Surrogate-model predictions for materials that may not exist (not first-principles results):

With ML-HSE06 + spin-orbit coupling, we obtain for In0.3125Ga0.6875As0.5P0.5/Hg0.125Zn0.3125Mg0.5625S0.125Se0.875 on InP(001) a predicted band gap of In0.3125Ga0.6875As0.5P0.5 of 0.97 eV.
With ML-r²SCAN, we obtain for Mg2BiTaO6 (#146) an effective mass of conduction electrons within the a–b plane of 1.26 m_0.
With ML-r2SCAN+rVV10, we obtain for GaSiSbTe glass (atomic ratio Ga:Si:Sb:Te = 16:15:31:38) (remark: a learned potential made the glass) a ⟨CN⟩ of 3.1.
Calculations on Ba2Zn3Cu (#65) with ML-r²SCAN yield a N(EF) of 0.67 per eV per atom.
Calculations on Sc5ZrPt6 (#71) with ML-r²SCAN yield a maximum plasma frequency of 6.39 eV.
With ML-r2SCAN+U, we obtain for MnGa2TeO8 (#65) a vibrational free energy at 200 K of 70.2 meV/atom.
With ML-r²SCAN, we obtain for Be5Zn3Cd2S10 (#1) an ionic dielectric constant ε_ion of 3.14.
Calculations on the La (0001) [P63/mmc]/AgCoO2 (0001) [P63/mmc] interface with ML-r2SCAN+rVV10 yield a shortest interatomic distance across the interface of 2.38 Å.
With ML-r2SCAN+rVV10, we obtain for Tl (0001) on top of Nb2O5 (110) (B-type pentoxide type) an equilibrium interfacial distance d0 of 2.32 Å.
With ML-r2SCAN+rVV10 and r2SCAN, we obtain for BaCaMgAsP (#36) a max. thickness-shear k² of 8.6 %.
Calculations on Sc4SiS2 (#65) with ML-r²SCAN yield a cohesive energy per atom of 5.23 eV/atom.
With ML-r²SCAN, we obtain for In(OH)3 (P63/m) an electron Fröhlich coupling constant of 1.87.
With ML-r²SCAN, we obtain for NiFe6 (#63) a maximum plasma frequency of 6.29 eV.
With ML-r²SCAN, we obtain for SrCa5 (P4/mmm) a L* value of 90.8.
Calculations on La2Ni3PdSb4 (#150) with ML-r²SCAN yield a lowest-energy plasmon of 14.4 eV.
Calculations on CuAl2Au9 (#166) with ML-r²SCAN yield a magnetic moment per atom of 0.000 Bohr magnetons per atom.